| crystal | space group | method | formation enthalpy [eV/atom] |
|---|---|---|---|
| AgCuInF₆ | C2/c | ML-r2SCAN+rVV10 | -2.07 |
| Y₃Ti₃Si₈Pd₈ | Immm | ML-DFT (r2SCAN) | -0.88 |